Neural-network predictions

ML-r²SCAN shifted to the HSE06 gap run on As10 Ca3 Hf5 Mg2 O40 [P21/c, monoclinic] finished: onset of direct absorption at 1 per μm = 6.32 eV
ML-r²SCAN shifted to the HSE06 gap run on Na4BrBiO6 [C2] finished: onset of direct absorption at 1 per μm = 3.35 eV
ML-r²SCAN shifted to the HSE06 gap run on Br2 Ca2 Hg1 O2 [C2/m, monoclinic] finished: onset of direct absorption at 1 per μm = 4.91 eV
ML-r²SCAN+rVV10 shifted to the HSE06 gap run on Cl2 Cr1 O2 [P-1, triclinic] finished: onset of direct absorption at 1 per μm = 2.77 eV
ML-r²SCAN shifted to the HSE06 gap run on Na2BaP2O7 [R-3m] finished: onset of direct absorption at 1 per μm = 7.67 eV
ML-r²SCAN+rVV10 shifted to the HSE06 gap run on C8 Li7 N1 O6 [P21/m, monoclinic] finished: onset of direct absorption at 1 per μm = 3.77 eV
ML-r²SCAN shifted to the HSE06 gap + spin-orbit coupling run on C9H14Cl4 [P-1, triclinic] finished: onset of direct absorption at 1 per μm = 6.04 eV
ML-r²SCAN+U shifted to the HSE06 gap run on Ca8V7FeGe8O40 [C2/c] finished: onset of direct absorption at 1 per μm = 2.62 eV
ML-r²SCAN+rVV10 shifted to the HSE06 gap run on C17H16N4S [P-1, triclinic] finished: onset of direct absorption at 1 per μm = 3.37 eV
ML-r²SCAN+rVV10 shifted to the HSE06 gap run on Hf1 I6 Li1 Na1 [P-31c, trigonal] finished: onset of direct absorption at 1 per μm = 3.09 eV
ML-r²SCAN shifted to the HSE06 gap run on ordered Rb0.25Cs0.25Na0.5Li3SiO4 [I4/m, tetragonal] finished: onset of direct absorption at 1 per μm = 7.20 eV
ML-r²SCAN+U shifted to the HSE06 gap run on V6B14O25NI [R3] finished: onset of direct absorption at 1 per μm = 3.55 eV
ML-r²SCAN+rVV10 shifted to the HSE06 gap run on CsBrF2 [R-3m] finished: onset of direct absorption at 1 per μm = 6.39 eV
ML-r²SCAN+U shifted to the HSE06 gap run on Al1 Mo2 Na1 O8 [P-1, triclinic] finished: onset of direct absorption at 1 per μm = 5.30 eV
ML-r²SCAN shifted to the HSE06 gap run on Be1 In2 O4 [Cm, monoclinic] finished: onset of direct absorption at 1 per μm = 3.43 eV
ML-r²SCAN shifted to the HSE06 gap run on SrF2AsN [Cmcm] finished: onset of direct absorption at 1 per μm = 4.84 eV
ML-r²SCAN shifted to the HSE06 gap run on LiBaAgSnS4 [P21] finished: onset of direct absorption at 1 per μm = 2.89 eV
ML-r²SCAN+U+rVV10 shifted to the HSE06 gap run on Cl9 Cs3 Mn2 Sn1 [R3m, rhombohedral] finished: onset of direct absorption at 1 per μm = 4.10 eV
ML-r²SCAN+rVV10 shifted to the HSE06 gap run on Fr1 Pa1 S4 Tl2 [P2/m, monoclinic] finished: onset of direct absorption at 1 per μm = 2.64 eV
ML-r²SCAN shifted to the HSE06 gap run on S5 Sc2 Sn1 [Imm2, orthorhombic] finished: onset of direct absorption at 1 per μm = 2.30 eV
ML-r²SCAN shifted to the HSE06 gap run on BaCrBO4 [P21/m] finished: onset of direct absorption at 1 per μm = 4.42 eV
ML-r²SCAN+rVV10 shifted to the HSE06 gap run on Na2 Pa1 Sn1 Te4 [P2/m, monoclinic] finished: onset of direct absorption at 1 per μm = 1.64 eV
ML-r²SCAN+rVV10 shifted to the HSE06 gap run on C16H18NaO10 [P-1] finished: onset of direct absorption at 1 per μm = 3.30 eV
ML-r²SCAN shifted to the HSE06 gap run on Zn2TiO4 [Imma] finished: onset of direct absorption at 1 per μm = 3.80 eV
ML-r²SCAN+rVV10 shifted to the HSE06 gap run on Al1 As3 Cl4 S5 [P21/m, monoclinic] finished: onset of direct absorption at 1 per μm = 3.42 eV
ML-r²SCAN+rVV10 shifted to the HSE06 gap run on F4 Pd1 [P2/c, monoclinic] finished: onset of direct absorption at 1 per μm = 3.16 eV
ML-r²SCAN+rVV10 shifted to the HSE06 gap run on Bi1 N1 O4 [P-3, trigonal] finished: onset of direct absorption at 1 per μm = 4.26 eV
ML-r²SCAN shifted to the HSE06 gap run on Cs1 O2 Sb1 [C2/c, monoclinic] finished: onset of direct absorption at 1 per μm = 3.72 eV
ML-r²SCAN shifted to the HSE06 gap run on F4 K1 Na1 Zn1 [Imma, orthorhombic] finished: onset of direct absorption at 1 per μm = 7.86 eV
ML-r²SCAN+rVV10 shifted to the HSE06 gap run on C7H4AgBrO3 [P21/c] finished: onset of direct absorption at 1 per μm = 3.80 eV
ML-r²SCAN shifted to the HSE06 gap run on Cs2 Na3 O6 Os1 [C2/m, monoclinic] finished: onset of direct absorption at 1 per μm = 1.33 eV
ML-r²SCAN+rVV10 shifted to the HSE06 gap run on C12 Mg1 N2 O4 Pt8 [Cc, monoclinic] finished: onset of direct absorption at 1 per μm = 1.61 eV